Rough figures, taken from calculations and perturbed at random

1. 4H-SiC in P63mc, B on the C site next to N in place of one C atom: approximate HSE06 energy of the +1/0 transition below the conduction band bottom 2.65 eV